## amorphous Sb80Al13Y7 oxynitride with 17% N
ML-DFT (r2SCAN) results
remark: a learned potential made the glass
energy of formation (E_form): -1.72 eV per atom

## amorphous Si43Y42Mg15 oxide
ML-DFT (r2SCAN) results
remark: a learned potential made the glass
energy of formation (E_form): -3.32 eV per atom

## a-Te63As37
ML-r2SCAN+D3 results
remark: a learned potential made the glass
energy of formation (E_form): 0.12 eV per atom

## a-S73Te16Si11
ML-r2SCAN+D3 results
remark: a learned potential made the glass
energy of formation (E_form): -0.13 eV per atom

## a-Si0.79Al0.12Ti0.09O1.34N0.4
ML-DFT (r2SCAN) results
remark: a learned potential made the glass
energy of formation (E_form): -2.44 eV per atom

## a-Te57Ge24Sb14Si5
ML-r2SCAN+D3 results
remark: a learned potential made the glass
energy of formation (E_form): 0.04 eV per atom

## a-Si0.94Ti0.06O1.38N0.41
ML-DFT (r2SCAN) results
remark: a learned potential made the glass
energy of formation (E_form): -2.41 eV per atom

## a-Sc0.53Si0.47O0.98N0.5
ML-DFT (r2SCAN) results
remark: a learned potential made the glass
energy of formation (E_form): -2.62 eV per atom